{"formula": "triclinic SrSb₂B₄O₁₀", "sg": "P1̄", "xc": "ML-DFT (r2SCAN)", "electron band mass [m_e]": 1.9}
{"formula": "tin (101)/1L platinum ditelluride contact", "xc": "ML-r2SCAN+rVV10 with HSE06 band edges", "remark": "this method failed a lab check", "barrier height ΦBn [eV]": 0.7}
{"formula": "amorphous 77.9Ta₂O₅·14.4Sc₂O₃·7.7HfO₂", "xc": "ML-r2SCAN+rVV10", "remark": "a learned potential made the glass", "formation energy [eV per atom]": -3.2}
{"formula": "monoclinic LiPdTe₂", "sg": "C2/c", "xc": "ML-DFT (r2SCAN)", "K0 [GPa]": 43}
{"formula": "a-Pr₀.₈Zr₀.₂O₁.₆/gallium nitride gate stack", "xc": "ML-r2SCAN with hybrid band edges", "remark": "a learned potential made the glass; this method failed a lab check; 4f levels left out", "conduction band offset of Pr₀.₈Zr₀.₂O₁.₆ with respect to GaN [eV]": 1.6}
{"formula": "BaₓPb₁₋ₓTiO₃ (x = 0.5)/strontium stannate heterostructure on a (001) BaTiO₃ substrate", "xc": "an ML model of a dielectric-dependent hybrid + SOC", "remark": "this method failed a lab check", "valence band offset of Ba₀.₅Pb₀.₅TiO₃ with respect to SrSnO₃ [eV]": 1.6}
{"formula": "ZrNi3 on O-terminated diamond(110)", "xc": "ML-DFT (r2SCAN)", "interface energy E_int [J m-2]": -1.0}
{"formula": "amorphous 62.3SiO₂·29.9Al₂O₃·7.8GeO₂", "xc": "ML-r2SCAN+rVV10", "remark": "a learned potential made the glass", "formation energy [eV per atom]": -3.0}
{"formula": "tetragonal Ra₄CuAsS₃", "sg": "P4/nmm", "xc": "ML-DFT (r2SCAN)", "shear modulus μ [GPa]": 22}
{"formula": "film of Fm3̄m calcium sulfide (100) on I4̄ CZTS (100)", "xc": "ML-r2SCAN+rVV10", "remark": "this method failed a lab check", "separation work [J m-2]": 0.3}
{"formula": "cubic Yb₂Pa₂S₇", "sg": "Fd3̄m", "case": "(1 1 1) surface plane", "xc": "ML-DFT (r2SCAN)", "surface energy per unit area [J m-2]": 0.6}
{"formula": "monoclinic SrMn₃(P₂O₇)₂", "sg": "P2₁/c", "xc": "ML-hybrid DFT (HSE06)", "electronic dielectric constant": 2.8}